Estimates, from a fitted model

For each compound: ML-estimated thermal conductivity [W m⁻¹ K⁻¹]; ML-estimated volume per atom [Å³]; ML-estimated Debye temperature θ_D [K]
Na3Sc2BiSe6 | 1.0 24.1 243
Mg1.39Tm0.001Mo0.609O4 (C2/m) | 3.7 13.22 446
Al0.47In0.53As | 7.3 25.1 296
Ca1.008Mg0.984Fe0.005Mn0.003C1.68Ge0.32O6 | 4.4 10.70 559
LuTlTe2 | 1.0 32.7 153
Ca3.64Nd0.36Bi3 | 0.8 31.9 186
NF3 | 2.0 15.70 139
C0.97In0.03 | 180 8.43 989
Cu3NbS3.91Se0.09 | 3.8 20.4 289
Ga2Cr | 12 14.82 330
NiSbAs | 32 18.24 298
LiNd0.36Lu0.64F4 | 3.5 12.02 359
Na3NbO3.9Se0.1 | 2.0 12.56 449
Li2SiAs2 | 5.2 19.23 315
Ga2GeO5 (Pnnm) | 4.9 12.11 528
LiY0.82Lu0.18F4 | 4.6 11.88 411